Estimates for ideal, clean interfaces

## PtCoO2(11−20) with a Cd(0001) overlayer
surrogate r2SCAN+rVV10 results
remark: this method has passed no lab check, and failed one on pairs that react
work of separation: 1.79 J/m²

## I4/mcm Hf2Ge(101)/P6_422 TaSi2(0001)
surrogate r2SCAN+rVV10 results
work of separation: 3.51 J/m²

## C2/c Ta6S(001) on Cmc21 Si2N2O(110)
surrogate r2SCAN+rVV10 results
remark: this method failed a lab check: work of separation
work of separation: 3.16 J/m²

## Fm-3m PrH2(110)/Fm-3m ScAs(100)
surrogate r2SCAN+rVV10 results
work of separation: 1.23 J/m²

## Ta-terminated Ta2N(10−11) with a Sc(0001) overlayer
surrogate r2SCAN+rVV10 results
remark: this method has passed no lab check, and failed one on pairs that react
work of separation: 3.99 J/m²

## I4/mmm NbPd3(001) on P41212 MgAs4(101)
surrogate r2SCAN+rVV10 results
remark: this method failed a lab check: work of separation
work of separation: 2.48 J/m²

## P-4m2 Ga2AsP(112) [zincblende (110)]/Pnma Sb2S3(100)
surrogate r2SCAN+rVV10 results
work of separation: 0.34 J/m²

## Pnma CoB(001)/I4/mmm In(110)
surrogate r2SCAN+rVV10 results
work of separation: 2.56 J/m²